Estimates for ideal, clean interfaces

ML-predicted r2SCAN+rVV10 gives CuPd(110) on Ta-ended Ta2B(001) (CuAl2 structure) (remark: this method has passed no lab check, and failed one on pairs that react) a reversible work per unit area to separate the interface into two free surfaces of 4.68 J/m².
ML-predicted r2SCAN+rVV10 predicts that P6222 TaGe2(10-11) on R-3 MnTiO3(01-12) (remark: this method failed a lab check: work of separation) has a work per unit area to separate the interface into two free surfaces of 1.46 J/m².